These calculated values have been blurred a little, so none is exact.

The approximate r²SCAN functional places the double acceptor level (-2/-1) above Ev for B on Si's site next to Mg on Si's site in 4H-SiC (P63mc) (remark: B_Si–Mg_Si can rearrange into a lower defect) at about 1.22 eV.
In approximate HSE, the donor level (0/+1) above Ev associated with a Ge(Si)-Zn(Si) pair in c-Si is about -0.2 eV.
What does approximate r2SCAN with hybrid band edges give for the ΔEc (Si0.8Ge0.2O2 minus GaN) of amorphous Si0.8Ge0.2O2 on GaN (remark: a learned potential made the glass; this method failed a lab check: barrier for electrons)? 3.20 eV.
Based on approximate HSE, the barrier height for holes going from InAs to GaSb for the InAs/GaSb(001) heterojunction is estimated at -0.55 eV.
The approximate HSE value of the association energy (Fermi energy at mid-gap, positive = bound) for Fe on Ga's site next to Sc on Ga's site in wurtzite GaN (P63mc) is about 0.2 eV.
The association energy (F(O)′ + F(O)′ -> (F(O)-F(O))′′, positive = bound) obtained with approximate HSE for a F(O)-F(O) pair in bixbyite Y2O3 is about -0.45 eV.
The segregation energy from bulk Ge that approximate HSE assigns to Sn_Ge or Sn_Si at the Ge/Si(110) interface (1.59×10¹⁴/cm²) is about -0.03 eV.
The approximate r²SCAN number for the highest TS energy among impurity hops of diffusion of the As(Ge)-V(Ge) complex in diamond-cubic Ge (2- charge state, unpaired electrons: 1) (remark: At the lowest form or the saddle a carrier is only weakly bound, and spreads over much of the supercell; The program warned of excitonic_instability at the lowest form or on the highest hop, so an electronic state may not be the lowest) is 1.0 eV.
Turning to diffusion of the Pt(Ti)-V(Ti) complex in hcp Ti, the approximate r²SCAN vacancy formation energy (Evf) amounts to 2.28 eV.
The approximate r2SCAN with HSE06 band edges data give the n-type Schottky barrier height for VZn3 on Si(110) (remark: this method failed its lab check) as 0.2 eV.
System: a Mg(C)-S(C) pair in diamond (C); functional: approximate r²SCAN; donor level (0/+1) above Ev: about 0.52 eV.
For the transition level (0/+3) above Ev of a Ge(In)-N(O) pair in cubic In2O3, approximate HSE yields about 1.92 eV.
